These calculated values have been blurred a little, so none is exact

BN [F-43m], S migration by the interstitial mechanism, zinc-blende, charge +2, unpaired electrons: 2
functional: approximate hybrid DFT (HSE06)
remark: If the spin changes on the way, to 0 unpaired electrons, the barrier in r2SCAN could be as low as 4.10 eV; If the spin changes on the way, to 0 unpaired electrons, the barrier in HSE06 could be as low as 4.08 eV
E_mig for 3D diffusion: 5.21 eV

In₂O₃ [Ia-3], Asᵢ migration, bixbyite, charge state +3
functional: approximate hybrid DFT (HSE06)
E_mig for 3D diffusion: 1.32 eV

monoclinic ZrO₂ [P2₁/c], F–Ca complex (F_O–Ca_Zr)
functional: approximate hybrid DFT (HSE06)
remark: the host may rearrange around Ca_Zr–F_O(+1)
E(+1/-1) - E_VBM: 1.54 eV

ordered Hf₀.₅Zr₀.₅O₂ [Pc], Ti–La complex (Ti_Hf–La_Hf), alloy with ordered site occupancy
functional: approximate hybrid DFT (HSE06)
pairing energy (energy released on pairing) for La_Hf⁻¹ + Ti_Hf⁻¹ -> (La_Hf-Ti_Hf)⁻²: 0.22 eV

wurtzite GaN, O–F complex (O_N–F_N)
functional: approximate hybrid DFT (HSE06)
pairing energy (energy released on pairing) for F_N⁺² + O_N⁺¹ -> (F_N-O_N)⁺³: -0.8 eV

polar orthorhombic HfO₂ [Pca2₁], Y–C complex (Y_Hf–C_O)
functional: approximate hybrid DFT (HSE06)
pairing energy (energy released on pairing) for neutral pair from neutral constituents: 3.37 eV

corundum (Al₂O₃), vacancy–C complex (Vac_Al–C_Al)
functional: approximate hybrid DFT (HSE06)
remark: C_Al–v_Al(-3) may not be converged; v_Al can rearrange into a lower defect
pairing energy (energy released on pairing) for C_Al⁰ + Vac_Al⁻³ -> (C_Al-Vac_Al)⁻³: 1.17 eV

4H-SiC [P63mc], C on Si's site next to a vacancy of Si
functional: approximate hybrid DFT (HSE06)
remark: C_Si–v_Si can rearrange into a lower defect; v_Si can rearrange into a lower defect
pairing energy (energy released on pairing) for C_Si⁰ + Vac_Si⁻¹ -> (C_Si-Vac_Si)⁻¹: 0.5 eV

C [Fd-3m], C–Mg complex (Cᵢ–Mg_C)
functional: approximate hybrid DFT (HSE06)
E(-1/-2) - E_VBM: 4.5 eV

cubic Sc₂O₃, N–Mg complex (N_O–Mg_Sc)
functional: approximate hybrid DFT (HSE06)
E(+1/0) - E_VBM: 2.41 eV

zinc-blende ZnSe [F-43m], Cl on Se's site next to N on Se's site
functional: approximate hybrid DFT (HSE06)
pairing energy (energy released on pairing) for neutral pair from neutral constituents: 3 eV

wurtzite AlN, Y–Ga complex (Y_Al–Ga_Al)
functional: approximate hybrid DFT (HSE06)
remark: at or just beyond a band edge in HSE06
E(0/-1) - E_VBM: 6.09 eV